P$_7$O$_5$F$_{11}$ [C2] by ML-DFT (r2SCAN) -> mean electron effective mass 4 electron masses
CaEuI$_4$ (calcium europium iodide) [Pm] by ML-r2SCAN+rVV10, without spin-orbit coupling, over all directions -> mean electron effective mass 0.8 electron masses
LaGaTa2O8 [P-3m1] by ML-DFT (r2SCAN) -> mean electron effective mass 2.3 electron masses
K$_{15}$Sc$_7$Ag$_9$Cl$_{45}$ (potassium scandium silver chloride) [R3] by ML-r2SCAN+rVV10 -> mean electron effective mass 10 electron masses
Ag$_2$MgSiO$_4$ [I$\bar{4}$] by ML-HSE06 with spin-orbit coupling where it matters -> mean electron effective mass 0.4 electron masses
SrZnMn2F8 [P2/m] by ML-r2SCAN+U -> mean electron effective mass 0.5 electron masses
Tl4MgSe3 [P4/ncc] by ML-r2SCAN+rVV10 -> mean electron effective mass 0.3 electron masses
RbNaYCl5 [P4mm] by ML-r2SCAN+rVV10 -> mean electron effective mass 1.3 electron masses